crystal & space group & functional & remark & result \\
\hline
BaAg2In5 & Immm & ML-r2SCAN & - & formation energy -0.28 eV per atom \\
C3H5N2NaO4S & P21/c & ML-HSE06 & - & predicted band gap 6.44 eV \\
Pnma LaFeO3(110)/Pnnm In4Se3(010) interface & - & ML-r²SCAN+rVV10 & this method failed a lab check & work of separation 0.64 J/m² \\
indium antimonate & Pbcn, no. 60 & ML-r2SCAN & - & mean lattice thermal conductivity with one isotope of each element at 300 K by the Boltzmann equation in r2SCAN 15.1 W/(m K) \\